Compound & Space group & Theory & Result \\
\hline
Al3RhO6 & R3 & ML-r2SCAN+rVV10 shifted to the HSE06 gap & direct absorption at 589 nm 0.0 per μm \\
Hf2TiC3 & Pnma & ML-r²SCAN & states at Fermi level with spin-orbit coupling 0.123 per eV per atom \\